# Learned estimates of DFT results for real and hypothetical materials

ML-DFT-r2SCAN run on amorphous H0.53B0.47 (mass density 2.133 g cm⁻³) (remark: a learned potential made the glass) finished: ε(0) = 8.4
ML-DFT-r2SCAN run on amorphous Si0.86Ti0.14O2 (remark: a learned potential made the glass) finished: ε(0) = 4.53
ML-DFT-r2SCAN run on amorphous B0.64Si0.32La0.04O1.66 (remark: a learned potential made the glass) finished: ε(0) = 4.14
ML-DFT-r2SCAN run on amorphous Zr0.45Ta0.35Bi0.2O2.075 (remark: a learned potential made the glass) finished: ε(0) = 23.1
ML-DFT-r2SCAN run on amorphous Si63Li37 oxide (remark: a learned potential made the glass) finished: ε(0) = 5.50
ML-DFT-r2SCAN run on amorphous Ge14In86 (remark: a learned potential made the glass) finished: ε(0) = 24.5
ML-DFT-r2SCAN run on amorphous Hf0.66Al0.27La0.07O1.83 (remark: a learned potential made the glass) finished: ε(0) = 17.1
ML-DFT-r2SCAN run on amorphous In69Sn22W9 oxide (remark: a learned potential made the glass) finished: ε(0) = 16.5
ML-DFT-r2SCAN run on amorphous Ge0.38Ta0.23Sn0.22Zn0.17O1.945 (remark: a learned potential made the glass) finished: ε(0) = 12.1
ML-DFT-r2SCAN run on amorphous Te11Ge9Se80 (remark: a learned potential made the glass) finished: ε(0) = 10.6
ML-DFT-r2SCAN run on amorphous Ge0.91Sn0.09O2 (remark: a learned potential made the glass) finished: ε(0) = 6.20
ML-DFT-r2SCAN run on amorphous Ge18Sb21Te61 (remark: a learned potential made the glass) finished: ε(0) = 39.5